Machine-learning estimates, not calculations

- bixbyite indium oxide (Ia-3), (Cl_i + O_i) complex: ML-HSE06 hybrid DFT (remark: shallow levels aren't counted) (2+/+) charge transition level below the CBM 2.04 eV
- zinc oxide (P6_3mc), niobium–vacancy pair moving on the zinc sublattice, wurtzite, 1+ charge state: ML-predicted HSE06 hybrid DFT migration barrier 1.79 eV
- nickel monosilicide (Pnma), iron–vacancy pair moving on the nickel sublattice, orthorhombic: ML-estimated r2SCAN meta-GGA migration barrier 2.49 eV
- wurtzite beryllium oxide (P6_3mc), (S_O + V_Be) complex: ML-estimated HSE06 hybrid DFT pairing energy for S_O^2+ + V_Be^+ -> (S_O-V_Be)^3+ (isolated defects minus complex) 4.78 eV
- GaP (F-43m), vanadium migration by the interstitial mechanism, zinc-blende, charge +4: estimated r2SCAN meta-GGA migration barrier 1.81 eV
- 4H-silicon carbide, bismuth substitutional on silicon next to a vanadium substitutional on silicon: ML-estimated HSE06 hybrid DFT pairing energy for EF = Ev + Eg/2 (isolated defects minus complex) 0.27 eV
- hafnium oxide (P2_1/c), Ag_i diffusion, monoclinic, neutral charge state: ML-estimated r2SCAN meta-GGA migration barrier 2.05 eV
- wurtzite aluminum nitride (P6_3mc), (Mg_Al + Na_i) complex: surrogate HSE06 hybrid DFT pairing energy for Mg_Al^0 + Na_i^+ -> (Mg_Al-Na_i)^+ (isolated defects minus complex) 0.3 eV
- zinc selenide (F-43m), germanium–vacancy pair moving on the zinc sublattice, zinc-blende, neutral charge state: ML-predicted r2SCAN meta-GGA migration barrier 1.81 eV
- alpha-Al2O3 (R-3c), Ag on Al's site next to Se on O's site: ML-estimated HSE06 hybrid DFT pairing energy for Ag_Al^0 + Se_O^2+ -> (Ag_Al-Se_O)^2+ (isolated defects minus complex) 2.71 eV
- zincblende cadmium telluride (F-43m), (Ga_Te + N_Te) complex: surrogate HSE06 hybrid DFT pairing energy for Ga_Te^0 + N_Te^- -> (Ga_Te-N_Te)^- (isolated defects minus complex) 0.27 eV
- sinoite (disilicon dinitride oxide), (Ge_Si + Zn_Si) complex: ML-HSE06 hybrid DFT pairing energy for Ge_Si^2- + Zn_Si^2- -> (Ge_Si-Zn_Si)^4- (isolated defects minus complex) -1.66 eV
- silicon (Fd-3m), Al_i diffusion, diamond-cubic, 1- charge state: ML-HSE06 hybrid DFT migration barrier 1.08 eV
- IGZO (P2/m), (Cd_In + Ga_In) complex, an ordered alloy: ML-estimated HSE06 hybrid DFT pairing energy for neutral defects (isolated defects minus complex) 0.14 eV
- 2H-tungsten diselenide (P6_3/mmc), (Hf_W + O_Se) complex: surrogate HSE06 hybrid DFT (remark: shallow levels aren't counted) (0/-) charge transition level above the VBM 0.21 eV
- h-boron nitride (P6_3/mmc), (Sb_B + Sn_B) complex: ML-estimated HSE06 hybrid DFT pairing energy for EF = Ev + Eg/2 (isolated defects minus complex) 0.27 eV